Estimates from a network trained on simulations for materials that may not exist:

ML-r2SCAN+rVV10 run on C2H9NO6As2 (#2) finished: average electron effective mass = 0.78 m_0